Values estimated by a neural network for possibly hypothetical materials (not simulated directly)

amorphous Ge47Al14Se30Te9 by ML-r²SCAN+D3 (remark: a learned potential made the glass) → formation energy -0.25 eV/atom
amorphous Ga57Sb8S35 by ML-r²SCAN+D3 (remark: a learned potential made the glass) → formation energy -0.45 eV/atom
amorphous Si61La25Ta14 oxide by ML-DFT (r2SCAN) (remark: a learned potential made the glass) → formation energy -3.13 eV/atom
amorphous Si$_{0.75}$La$_{0.25}$O$_{1.06}$N$_{0.54}$ by ML-DFT (r2SCAN) (remark: a learned potential made the glass) → formation energy -2.44 eV/atom
amorphous Al$_{0.63}$Si$_{0.26}$Y$_{0.11}$O$_{1.35}$N$_{0.18}$ by ML-DFT (r2SCAN) (remark: a learned potential made the glass) → formation energy -2.89 eV/atom
amorphous Al70Si19Sr11 oxide by ML-DFT (r2SCAN) (remark: a learned potential made the glass) → formation energy -3.13 eV/atom
amorphous Si$_{0.49}$La$_{0.34}$Mg$_{0.17}$O$_{0.83}$N$_{0.55}$ by ML-DFT (r2SCAN) (remark: a learned potential made the glass) → formation energy -2.44 eV/atom
amorphous As$_{39}$S$_{31}$Ge$_{19}$Ga$_{11}$ by ML-r²SCAN+D3 (remark: a learned potential made the glass) → formation energy -0.17 eV/atom
amorphous Al58Sr23Si19 oxide by ML-DFT (r2SCAN) (remark: a learned potential made the glass) → formation energy -3.17 eV/atom
amorphous S$_{53}$Si$_{24}$Te$_{23}$ by ML-r²SCAN+D3 (remark: a learned potential made the glass) → formation energy -0.39 eV/atom
amorphous Sb$_{46}$Se$_{40}$S$_{14}$ by ML-r²SCAN+D3 (remark: a learned potential made the glass) → formation energy -0.16 eV/atom
amorphous As$_{30}$Se$_{70}$ by ML-r²SCAN+D3 (remark: a learned potential made the glass) → formation energy 0.01 eV/atom
amorphous Al$_{2}$O$_{3}$-SiO$_{2}$-Y$_{2}$O$_{3}$ (molar ratio 47.6:38.7:13.7) by ML-DFT (r2SCAN) (remark: a learned potential made the glass) → formation energy -3.20 eV/atom
amorphous As$_{31}$Se$_{29}$Te$_{19}$Sb$_{13}$Ge$_{8}$ by ML-r²SCAN+D3 (remark: a learned potential made the glass) → formation energy -0.01 eV/atom
amorphous Si$_{0.53}$Al$_{0.32}$Sc$_{0.15}$O$_{1.35}$N$_{0.28}$ by ML-DFT (r2SCAN) (remark: a learned potential made the glass) → formation energy -2.73 eV/atom
amorphous Y42Si41La17 oxide by ML-DFT (r2SCAN) (remark: a learned potential made the glass) → formation energy -3.46 eV/atom
amorphous S15Te85 by ML-r²SCAN+D3 (remark: a learned potential made the glass) → formation energy 0.11 eV/atom
amorphous SiO$_{2}$-MgO (molar ratio 96:4) by ML-DFT (r2SCAN) (remark: a learned potential made the glass) → formation energy -2.92 eV/atom
amorphous Y35Se34Mg31 oxynitride with 7% N by ML-DFT (r2SCAN) (remark: a learned potential made the glass) → formation energy -2.66 eV/atom
amorphous Te$_{41}$As$_{32}$Ga$_{22}$Se$_{5}$ by ML-r²SCAN+D3 (remark: a learned potential made the glass) → formation energy -0.11 eV/atom
amorphous Si62Al38 oxynitride with 28% N by ML-DFT (r2SCAN) (remark: a learned potential made the glass) → formation energy -2.38 eV/atom
amorphous Al52Mg30Se18 oxide by ML-DFT (r2SCAN) (remark: a learned potential made the glass) → formation energy -2.81 eV/atom
amorphous Si$_{0.83}$Sc$_{0.17}$O$_{1.12}$N$_{0.53}$ by ML-DFT (r2SCAN) (remark: a learned potential made the glass) → formation energy -2.35 eV/atom
amorphous Te$_{41}$Si$_{31}$S$_{28}$ by ML-r²SCAN+D3 (remark: a learned potential made the glass) → formation energy -0.24 eV/atom